compound	symmetry	functional	splitting between the top valence band and the next same-spin band [eV]
CeH2I4La	P-6m2	ML-r2SCAN+rVV10	0.375
Bi2MnMgS6	R3	ML-r2SCAN	0.047
Fe2K2O12S3	P212121	ML-r2SCAN+U	0.001
Li2UPuF8	I-4	ML-r2SCAN+U	0.018
ordered Ga0.5Al0.5MnO3	R3	ML-r2SCAN+U	0.219
Be3Ca2Cu3F22Rb6	P21	ML-r2SCAN	0.004
BaGd2ZnO5	Pnma	ML-r2SCAN	0.006
BO6PuRa2	Fm-3m	ML-r2SCAN+U	0.024
MgO4V2	Pmm2	ML-r2SCAN+U	0.012
Si5H5Br2CuNO	P21/c	ML-r2SCAN+rVV10	0.002
Ca2Cs3Se6U	C2/m	ML-r2SCAN+rVV10	0.175
Li3Mg2S6U	C2/m	ML-r2SCAN	0.494
AtCl3CoMn	P1	ML-r2SCAN+U+rVV10	0.062
Mo2O13P4	P1	ML-r2SCAN+U	0.029
Ba5Nb4Cr7O30	P-1	ML-r2SCAN+U	0.016
CdCuO6Y2	P1	ML-r2SCAN+U	0.210